{"compound": "BiScO₃/AgTaO₃ heterostructure (substrate: SrTiO₃(001))", "method": "an ML model of a dielectric-dependent hybrid + spin-orbit coupling", "remark": "this method failed a lab check", "hole barrier from the first layer into the second [eV]": 0.28}
{"compound": "Cs3GaAs2", "space_group": "Pbca", "system": "temperature: 300", "method": "ML-r2SCAN+rVV10", "mean lattice thermal conductivity with one isotope of each element at 300 K by the Boltzmann equation in r2SCAN [W/(m K)]": 0.315}
{"compound": "Ca₂GeAsPd₆", "space_group": "C2, monoclinic", "method": "ML-r²SCAN", "plasma frequency [eV]": 3.17}
{"compound": "Sr₂AuGeSi₂", "space_group": "Fmmm, orthorhombic", "method": "ML-r²SCAN", "plasma energy in r2SCAN [eV]": 1.68}
{"compound": "La₅Au₂P₃Sb₂", "space_group": "P3̄m1, trigonal", "method": "ML-r2SCAN+rVV10", "bulk modulus [GPa]": 77}
{"compound": "LaAgP₂Se₆", "space_group": "P3̄1c, trigonal", "method": "ML-r2SCAN+rVV10", "predicted band gap [eV]": 1.92}
{"compound": "La3Fe5O12", "space_group": "Ia-3d", "method": "ML-HSE", "electronic permittivity": 4.71}
{"compound": "chalcopyrite AgInTe₂", "system": "Sn_In defect", "method": "ML-DD-RSH-CAM", "remark": "further charges may be stable", "transition level above valence band (+1/0) [eV]": 1.05}
{"compound": "monolayer ZrS3 on Cu(111)", "method": "ML-r2SCAN+rVV10 with HSE06 band edges", "remark": "this method failed a lab check", "electron barrier [eV]": 0.15}
{"compound": "a-CoTaN (atomic ratio Co:Ta:N = 70:23:7)", "method": "ML-r²SCAN", "remark": "a learned potential made the glass", "density [g/cm³]": 11.57}
{"compound": "TiV₆Ga", "space_group": "Amm2, orthorhombic", "method": "ML-r²SCAN", "energy of formation [eV/atom]": -0.11}
{"compound": "MnSn₂O₆", "space_group": "Pbcn, orthorhombic", "method": "ML-r2SCAN+U", "remark": "without LO-TO splitting", "top optical phonon [cm-1]": 776}
{"compound": "La₂Si₂O₇ (011) [P2₁/c] with a BeO (112̄0) [P6₃mc] overlayer", "method": "ML-r2SCAN+rVV10 with HSE06 band edges", "valence offset (film less substrate) [eV]": -1.32}
{"compound": "amorphous B84Al16 oxide", "method": "ML-r2SCAN+rVV10", "remark": "a learned potential made the glass", "formation energy [eV/atom]": -2.64}
{"compound": "MoSe₂ (0001) [P6₃/mmc] with a CaTe (100) [Fm3̄m] overlayer", "method": "ML-r2SCAN+rVV10 with HSE06 band edges", "valence offset (film less substrate) [eV]": 0.58}
{"compound": "a-AsTe (atomic ratio As:Te = 28:72)", "method": "ML-r2SCAN+rVV10", "remark": "a learned potential made the glass", "Young's modulus [GPa]": 18.9}
{"compound": "Sm3RuO7", "space_group": "Amm2", "system": "Ru vacancy", "method": "ML-r2SCAN with HSE06 band edges", "remark": "further charges may be stable; 4f levels left out", "transition level above valence band (0/-1) [eV]": 1.27}
{"compound": "Na₃Cu₃As₂", "space_group": "R3̄m, rhombohedral", "method": "ML-r²SCAN", "mean lattice thermal conductivity with one isotope of each element at 300 K by the Boltzmann equation in r2SCAN [W/(m K)]": 1.20}
{"compound": "InBi₃S₆", "space_group": "Fddd, orthorhombic", "system": "S vacancy (V_S) diffusion, ion charge: -2, path: the easiest", "method": "ML-HSE06 on a learned potential's paths", "migration barrier [eV]": 0.87}
{"compound": "Li₂AgYBr₆", "space_group": "C2, monoclinic", "system": "V_Li defect", "method": "ML-DD-RSH-CAM", "remark": "further charges may be stable", "transition level above valence band (+1/0) [eV]": 0.79}
{"compound": "a-Ca–Lu–O–N (39 at.% Ca, 11 at.% Lu, 39 at.% O and 11 at.% N)", "method": "ML-r2SCAN with HSE06's shift", "remark": "a learned potential made the glass; this method failed a lab check", "predicted Tauc gap [eV]": 3.01}
{"compound": "Ca₂Mg₂Ga₁₅", "space_group": "R3̄m, rhombohedral", "method": "ML-r²SCAN", "predicted band gap [eV]": 0.00}
{"compound": "FeSe (101̄0)", "space_group": "P6₃/mmc, hexagonal", "method": "ML-r²SCAN", "surface energy [J/m2]": 0.42}
{"compound": "NiZrF₆", "space_group": "R3̄, rhombohedral", "system": "at 300 K", "method": "ML-r2SCAN+U", "isotopically pure lattice thermal conductivity [W/(m K)]": 3.7}
{"compound": "Al2SbTe4", "space_group": "P4/nnc", "method": "ML-r2SCAN+rVV10", "bulk modulus [GPa]": 22.9}
{"compound": "CaIn₂Si₂Cd₂", "space_group": "R3̄m, rhombohedral", "method": "ML-HSE06+D3", "energy of formation [eV/atom]": -0.15}
{"compound": "InHgHf2N2", "space_group": "P42/mcm", "system": "(111) surface", "method": "ML-r²SCAN", "work function [eV]": 3.77}
{"compound": "amorphous C41B35N15Mg9 at 2.620 g/cm³", "method": "ML-r2SCAN+rVV10", "remark": "a learned potential made the glass", "Young's modulus [GPa]": 299}
{"compound": "Ca₃Pd₄Sn₄ (011)", "space_group": "Immm, orthorhombic", "method": "ML-r²SCAN", "work function [eV]": 3.21}
{"compound": "AcScNpO₆ (0001)", "space_group": "P3̄1c, trigonal", "system": "from the bulk band edges", "method": "ML-r2SCAN+U", "ionization energy [eV]": 4.45}
{"compound": "Y3Ga3Al2O12", "space_group": "P21", "method": "ML-r²SCAN", "static permittivity": 12.8}
{"compound": "BaSn2O5", "space_group": "Pbam", "method": "ML-r²SCAN", "shear modulus [GPa]": 55}